Compound	Symmetry	Method	Remark	Result
LiCuCl4	#14	ML-r2SCAN+U+rVV10 shifted to the HSE06 gap	-	onset of direct absorption at 1 per μm 1.74 eV
Cs2LiSbCl6	#225	ML-r2SCAN	-	r2SCAN gap without the coupling 3.26 eV
NbOsGe	#216	ML-r2SCAN	-	Young's modulus 148 GPa
amorphous Fe56B22Ge11Te11	-	ML-r2SCAN	a learned potential made the glass	mean coordination 10.1